| formula | symmetry | system | theory | remark | result |
|---|---|---|---|---|---|
| Gd3GaO6 (110) grown on YVO4 (100) | - | - | ML-r²SCAN+rVV10 with HSE06 band edges | 4f levels left out | valence band offset (film relative to the substrate) 1.10 eV |
| Sr16La15PdSe48 | Cm | - | ML-r²SCAN+U | - | formation energy per atom -2.02 eV atom⁻¹ |
| SrCa2SiAu3Se2 | P3m1, No. 156 | - | ML-r²SCAN+rVV10 | - | bulk modulus K 65 GPa |
| a-SiO2/(Ag,W)Ox/a-HfO2 (Ag:W = 75:25 in the interlayer) | - | - | ML-r2SCAN meta-GGA | a learned potential made the glass; this method failed a lab check; the HfO2 is largely crystalline | Vth shift -0.866 V |
| amorphous As41Ge15Se44 | - | - | ML-r²SCAN+rVV10 | a learned potential made the glass | mass density 4.45 g/cc |
| AlInLi2Te4 | I-4, No. 82 | - | ML-r²SCAN+rVV10 | - | hole mass 0.76 m₀ |
| AuKCsF6 | Cm, No. 8 | - | ML-HSE06 hybrid DFT | - | ε∞ 2.40 |
| LaSrGe | Pnma, No. 62 | (210) slab | ML-DFT (PBEsol) | - | γ_surf 0.67 J/m² |
| Y3Li4P4 | Immm, No. 71 | - | ML-DD-RSH-CAM | - | estimated E_gap 0.27 eV |
| Sn2Zn2AsP3 | C2, No. 5 | Li_Zn center | ML-DD-RSH-CAM | further charges may be stable | charge-state transition level (0/-1) referenced to the VBM 0.00 eV |
| Y3Sr4 | P63/m | - | ML-r2SCAN meta-GGA | - | bulk modulus K 19.0 GPa |
| bilayer HfZrSe4 | - | - | ML-r²SCAN+rVV10 | this method failed a lab check | work of adhesion (Wad) 0.285 J/m² |
| GaAs/Al0.25Ga0.75As on InP(110) | - | - | ML-HSE06+SOC | this method failed a lab check | conduction band offset (second layer relative to the first layer) 0.21 eV |
| Ac (111)/BeTe (110) interface | - | - | ML-r²SCAN+rVV10 with HSE06 band edges | this method failed a lab check | n-type SBH 0.95 eV |
| a-SiO2/(Nb,Te)Ox/a-HfO2 (Nb:Te = 75:25 in the interlayer) | - | - | ML-r2SCAN meta-GGA | a learned potential made the glass; this method failed a lab check; the HfO2 is largely crystalline | Vth shift -0.476 V |
| K2Ca6Mg3ZrS12 | C2/m | (20-1) surface | ML-r²SCAN+rVV10 | - | ionization energy 4.85 eV |
| PdAs2S4 | P21/c, No. 14 | - | ML-r²SCAN+rVV10 | - | isotope-pure κph at T = 300 K, averaged over directions (BTE, r2SCAN) 2.89 W m-1 K-1 |
| ZrLu2BaTe6 | C2/m, No. 12 | - | ML-HSE06 with spin-orbit coupling | - | estimated E_gap 0.96 eV |
| Mg0.6875Cd0.3125S/Si interface, coherently strained to (001)-oriented ZnS0.125Se0.875 | - | - | ML-HSE06+SOC | this method failed a lab check | conduction band offset (second layer relative to the first layer) -0.40 eV |
| Al6RhNi | P4/mmm, No. 123 | (102) slab | an ML model of the study of adsorption in HSE06+D4 (starting from r²SCAN's structures) | - | hydrogen adsorption energy E_ads at the HSE06-D4 level -0.49 eV |
| monolayer WSi2N4 on Rh(111) | - | - | ML-r²SCAN+rVV10 | - | Wad (unrelaxed) 0.54 J/m² |
| Sc2Al3Si2 | C2/m | - | ML-r2SCAN meta-GGA | - | formation energy per atom -0.52 eV atom⁻¹ |
| NiVTa | P4/nmm, No. 129 | - | ML-r2SCAN meta-GGA | - | formation energy per atom -0.18 eV atom⁻¹ |
| TiN(001) on In2O3(0001) (corundum structure) | - | - | ML-r²SCAN+rVV10 | this method failed a lab check | separation work 1.30 J/m² |